| Compound | Symmetry | Theory | Remark | Result |
|---|---|---|---|---|
| amorphous In73W17Sn8Ga2 oxide | - | ML-r²SCAN+rVV10 | a learned potential made the glass | formation energy per atom (E_form) -1.89 eV per atom |
| trigonal H2ThWN4 | P-3, trigonal | ML-DFT (r2SCAN) | - | bulk elastic modulus 64 GPa |
| cubic Mg16S15I | I-43m, cubic | ML-r²SCAN+D4 | - | ΔEf -1.53 eV per atom |
| amorphous Co63Fe10Hf9Nb18 | - | ML-DFT (r2SCAN) | a learned potential made the glass | gravimetric density 9.61 g/cc |